Surrogate-model predictions

Task: estimate the surrogate r²SCAN+rVV10 result for rhombohedral CdCN2(11-20) on rhombohedral Ba3As2O8(01-12).
Answer: separation work 1.04 J m⁻²